As for Ba2.39Sn0.61O4, its ML-estimated E_g is 3.43 electron volts.

Ba3Sn0.71Bi2.29Se8 has an ML-estimated fundamental gap of 0.80 eV at room temperature.

The ML-estimated band gap energy of Y2(CN2)3 takes the value 3.8 eV.

The reference value for the ML-estimated band-gap energy of Cu2ReNiO6 is 1.74 electron-volts.

The ML-estimated bandgap of CsCeTeSe (R-3m, #166), for what it's worth, is 2.2 eV.

Take the ML-estimated band gap of Ce0.89Pr0.11O1.875 to be 2.94 electron volts.

Thanks — so Sb0.6P0.4O2 has an ML-estimated band gap of 5.11 electronvolts, right?

Ni0.93Ca0.07O [P63mc, #186] is characterized by an ML-estimated E_g of 3.6 eV.